These calculated values have been blurred a little, so none is exact.

The value we adopt for the approximate r²SCAN+rVV10 with HSE06 band edges conduction band offset of HgCdTe₂ with respect to GeTe of P-4m2 HgCdTe2(001) [zincblende (100)] on Fm-3m GeTe(100) is about -0.44 eV.
Approximate HSE06 | the Si_Ge–P_Ge pair in alpha-quartz germanium(IV) oxide (P3₁21) | E_b (positive means attraction) for (P_Ge-Si_Ge)[+] from P_Ge[+] + Si_Ge[0] | about -0.13 eV
Evaluating the metastable ε(2+/+) − E_v for the v_O–Ti_In pair in bixbyite diindium trioxide with approximate PBE0 gives 2.47 eV.
Q: What is the approximate r2SCAN upper bound on the 3D migration barrier for migration of the Br interstitial in aluminium nitride (singly negative) (remark: r2SCAN's barrier changed by +0.30 eV from the smaller supercell to the larger, so it may not be converged in the cell's size)? A: 2.09 eV.
In this work, the ε(0/-) − E_v for Ca on Al's site next to Ca on Al's site in alpha-Al2O3 (R-3c) at the approximate HSE06 level is about 1.74 eV.
Approximate PBE0 predicts the ε(0/-) − E_v for the Ge_Zr–Ga_Zr pair in m-zirconium(IV) oxide to be 1.63 eV.
The approximate r²SCAN+rVV10 with HSE06 band edges prediction for the conduction band offset of GaS with respect to MgAl₂S₄ of a GaS/MgAl₂S₄ heterobilayer is about -0.68 eV.
Based on approximate HSE06+SOC, the valence band offset of AlP with respect to In₀.₁₂₅Al₀.₅₆₂₅Ga₀.₃₁₂₅As₀.₅P₀.₅ for the interface of AlP with In₀.₁₂₅Al₀.₅₆₂₅Ga₀.₃₁₂₅As₀.₅P₀.₅ on a (001) GaAs substrate is estimated at -0.4 eV.
With exchange and correlation described by approximate r2SCAN, the segregation energy normalised per defect for a (213̄0) Ru GB with C solute occupying the substitutional site with more free volume is about 0.77 eV.
